compound  symmetry  system  theory  remark  result
Ba6BiSb2P  P2_1/c, No. 14  -  ML-r2SCAN+rVV10, averaged at 300 K  -  ⟨mh*⟩ 3.2 m₀
LiY2AlO  P4/mmm  (110) surface  ML-RPBE  -  E_ads(H) from RPBE -0.65 eV
TiAl7  P4/mmm, No. 123  -  ML-DFT-r2SCAN  -  r2SCAN plasma frequency 5.47 eV
CuZn(110) on Ta2C(01−12) (anti-CdI2 structure)  -  -  ML-r2SCAN+rVV10  this method failed a lab check  separation work 3.26 J/m^2
Ti  Im-3m  dilute Cu solute  ML-DFT-r2SCAN  -  ΔH_sol (elemental solute reference) 0.17 eV
ThPaO4  Pbcm, No. 57  Th-on-Pa antisite defect (Th_Pa), in the growth environment that most promotes this defect  ML-r2SCAN with HSE06 band edges  further charges may be stable  formation energy for EF in the middle of the band gap 0.03 eV
amorphous C93Si7 at 3.483 g/cm³  -  -  ML-DFT-r2SCAN  a learned potential made the glass  static dielectric constant 11.0
Fm-3m LaMg3(110) on P63/mmc BN(0001)  -  -  ML-r2SCAN+rVV10  this method failed a lab check  ideal work of separation (W_sep) 0.27 J/m^2
44.9Al2O3-36.2TiO2-18.8SrO glass (mol%)  -  -  ML-r2SCAN with HSE06's shift  a learned potential made the glass; this method failed a lab check  predicted Tauc bandgap Eg 4.54 eV
K6H2Cl3F  C2/m  (201) surface  ML-r2SCAN+rVV10  -  E_surf 0.30 J/m^2
Si34Ge10Te56 glass  -  -  ML-DFT-r2SCAN  a learned potential made the glass  static dielectric constant 12.4
Y2In in contact with GaN(000-1)  -  -  ML-r2SCAN with HSE06 band edges  this method failed a lab check  Ec − EF at the interface 0.55 eV
In58S42 glass  -  -  ML-r2SCAN+rVV10  a learned potential made the glass  E-modulus 41.2 GPa
LuNiGe2  Immm, No. 71  neutral Lu vacancy (V_Lu), Lu-rich growth conditions  ML-DFT-r2SCAN  -  formation enthalpy 3.31 eV
Pm-3m NiAl(111) on P21/c NdS2(100)  -  -  ML-r2SCAN+rVV10 with HSE06 band edges  this method failed a lab check; 4f levels left out  Ec − EF at the interface -0.34 eV
Tm2(Y2O4)3·6H2O  P-1  (112) surface, from the bulk band edges  ML-r2SCAN+rVV10  4f levels left out  ionisation energy 5.87 eV
Ag33In17Se50 glass  -  -  ML-r2SCAN+rVV10  a learned potential made the glass  mass density (ρ) 6.57 g cm⁻³
Mo  -  dilute limit of Rh doping  ML-DFT-r2SCAN  -  ΔH_sol (elemental solute reference) 0.60 eV
In2B4Se13  P2_1/c, No. 14  Br atom occupying a Se lattice site (Br_Se)  ML-DFT-HSE06  further charges may be stable  (+/0) CTL above the VBM 0.94 eV
F-43m BAs(110) on R-3m B(01-12)  -  -  ML-r2SCAN+rVV10 with HSE06 band edges  -  valence-band offset (BAs minus B) -0.04 eV
Xe(111) [Fm-3m] grown on BaTe3(100) [P-42_1m]  -  -  ML-r2SCAN+rVV10 with HSE06 band edges  -  valence-band offset (Xe minus BaTe3) -2.53 eV
Si28Sb31Te23S18 glass  -  -  ML-r2SCAN with HSE06's shift  a learned potential made the glass; this method failed a lab check  predicted Tauc bandgap Eg 0.78 eV
SrLaCu3  Cmcm, No. 63  -  ML-DFT-r2SCAN  -  G 15.7 GPa
CuAu(101) on BaO-ended BaZrO3(001) (cubic perovskite structure)  -  -  ML-r2SCAN+rVV10 with HSE06 band edges  -  Ec − EF at the interface 2.30 eV